Predictions of a model fitted to DFT for possibly hypothetical materials.

La2CuZrO6 (P21/m) by ML-HSE06 hybrid DFT => estimated min. direct gap 3.24 eV
orthorhombic AcPoF (Pnma, No. 62) by ML-r2SCAN+rVV10 => estimated min. direct gap 1.51 eV
rhombohedral B5BiSb4 (R3m, No. 160) by ML-HSE06+D3 => estimated min. direct gap 1.69 eV
Ca5Mg10Cd3Sb8N4 (P1) by ML-HSE06 hybrid DFT => estimated min. direct gap 0.94 eV
monoclinic C12H10Cl3NO3S (P21/m, No. 11) by ML-HSE06 hybrid DFT => estimated min. direct gap 4.61 eV
Cu2CoLa2O6 (P21/c) by ML-r2SCAN+U => estimated min. direct gap 1.46 eV
tetragonal HfAs2O7 (I-4m2, No. 119) by ML-HSE06 hybrid DFT => estimated min. direct gap 5.90 eV
NiCu3O4 (P4/mmm) by ML-r2SCAN+U => estimated min. direct gap 1.19 eV
hexagonal BaSr3Mn8Ag4O20 (P63/mmc, No. 194) by ML-HSE06 hybrid DFT => estimated min. direct gap 2.18 eV
SrLi2HgSb2O8 (P21/c) by ML-r2SCAN meta-GGA => estimated min. direct gap 2.13 eV
Ba2Bi2CuMgF14 (C2/c) by ML-r2SCAN meta-GGA => estimated min. direct gap 2.02 eV
monoclinic RbSrZr2NpV2O13 (C2/m, No. 12) by ML-r2SCAN meta-GGA => estimated min. direct gap 1.11 eV
monoclinic Cs3Sc3S2O4 (P21, No. 4) by ML-HSE06 hybrid DFT => estimated min. direct gap 4.27 eV
orthorhombic Cs2AgZn(SeCN)5 (Pmn21, No. 31) by ML-r2SCAN+rVV10 => estimated min. direct gap 3.31 eV
CaBr2 (P42/mnm) by ML-HSE06 hybrid DFT => estimated min. direct gap 5.86 eV
PdS2 (C2/m) by ML-r2SCAN+rVV10 => estimated min. direct gap 0.59 eV
Fr4NaF5 (R-3m) by ML-r2SCAN meta-GGA => estimated min. direct gap 5.30 eV
monoclinic Sr2Mg2Hg2GeSe8 (P21/m, No. 11) by ML-r2SCAN+rVV10 => estimated min. direct gap 1.39 eV
rhombohedral KFe13As2O18 (R3, No. 146) by ML-HSE06 hybrid DFT => estimated min. direct gap 1.24 eV
orthorhombic CsCaSb (Pnma, No. 62) by ML-HSE06 hybrid DFT => estimated min. direct gap 2.29 eV
trigonal Bi3SeBr4Cl3 (P3m1, No. 156) by ML-r2SCAN+rVV10 => estimated min. direct gap 2.54 eV
hexagonal NaGeP (P63mc, No. 186) by ML-r2SCAN meta-GGA => estimated min. direct gap 1.66 eV
orthorhombic HfGeTe3 (Pnma, No. 62) by ML-HSE06 hybrid DFT => estimated min. direct gap 0.69 eV
orthorhombic K2Mn(SO4)F3 (Pbcn, No. 60) by ML-r2SCAN+U => estimated min. direct gap 2.06 eV
monoclinic AuZn2(SH)S2Cl (P21/m, No. 11) by ML-HSE06+D3 => estimated min. direct gap 2.15 eV
Bi7WAs8S24 (P1) by ML-r2SCAN+rVV10 => estimated min. direct gap 0.77 eV
monoclinic C6H12F6N2OTl (P21, No. 4) by ML-HSE06 hybrid DFT => estimated min. direct gap 4.88 eV
monoclinic KNa2AgIr2F12 (P21, No. 4) by ML-HSE06 hybrid DFT => estimated min. direct gap 2.07 eV
monoclinic Zn3Br4 (P21/m, No. 11) by ML-HSE06 hybrid DFT => estimated min. direct gap 3.53 eV
SrHgAsCl (P4/nmm) by ML-r2SCAN meta-GGA => estimated min. direct gap 0.64 eV
K2MnF5 (C2/c) by ML-r2SCAN+U => estimated min. direct gap 2.37 eV
monoclinic Mg2CdTe3 (Cc, No. 9) by ML-HSE06+D3 => estimated min. direct gap 2.75 eV